Estimated by a model fitted to DFT

film of PrPt₂(100) (Fd-3m) on CrB₄(101) (Pnnm) by ML-r²SCAN+rVV10 -> work of separation per unit area 3.45 J/m²
Pm-3m Sr3SnO(110) on F-43m BeS(110) by ML-r²SCAN+rVV10 (remark: this method failed a lab check: work of separation) -> work of separation per unit area 0.52 J/m²
film of ZrB₂(0001) (P6/mmm) on Bi₂Se₃(0001) (R-3m) by ML-r²SCAN+rVV10 (remark: this method failed a lab check: work of separation) -> work of separation per unit area 2.83 J/m²
film of Cu(100) (Fm-3m) on TaTe₂(20-1) (C2/m) by ML-r²SCAN+rVV10 -> work of separation per unit area 1.26 J/m²
film of LaPt₂(111) (Fd-3m) on SrMnO₃(111) (Pm-3m) by ML-r²SCAN+rVV10 (remark: this method failed a lab check: work of separation) -> work of separation per unit area 3.69 J/m²
film of Nb₂GaC(10-10) (P6₃/mmc) on K₂PtCl₆(110) (Fm-3m) by ML-r²SCAN+rVV10 (remark: this method failed a lab check: work of separation) -> work of separation per unit area 1.5 J/m²
film of MoTe₂(0001) (P6₃/mmc) on NaO(10-10) (P-62m) by ML-r²SCAN+rVV10 -> work of separation per unit area 0.43 J/m²
film of Zr₂Si(211) (I4/mcm) on Ir₃Si(110) (I4/mcm) by ML-r²SCAN+rVV10 -> work of separation per unit area 5.87 J/m²
film of PtTe(0001) (R-3m) on SrSb₂O₆(10-11) (P-31m) by ML-r²SCAN+rVV10 (remark: this method failed a lab check: work of separation) -> work of separation per unit area 0.39 J/m²
film of Co₂Si(100) (Pnma) on BaAg₅(10-10) (P6/mmm) by ML-r²SCAN+rVV10 -> work of separation per unit area 2.51 J/m²
film of WP₂(010) (Cmc2₁) on Ca₂Sn(001) (Pnma) by ML-r²SCAN+rVV10 (remark: this method failed a lab check: work of separation) -> work of separation per unit area 1.56 J/m²
film of RbHoS₂(0001) (R-3m) on AgAuF₄(112) (I4/mcm) by ML-r²SCAN+rVV10 -> work of separation per unit area 0.79 J/m²